Predictions of a model fitted to DFT for known or invented materials:

Ta2MnCa2O8 (C2/c) by ML-HSE06 => estimated band gap 4.41 eV
tin monosulfide monolayer on a thallium (10-10) electrode by ML-r2SCAN+rVV10 => unrelaxed work of separation 0.45 J/m²
BaMgTe2 (P-4m2), (1 1 2) facet by an ML model of the study of adsorption in HSE06+D4 (starting from r2SCAN+rVV10's structures) => adsorption energy of CO by HSE06+D4 -0.51 eV
Ca7H12Cl2 (P-6) by ML-HSE06 => electronic permittivity 3.77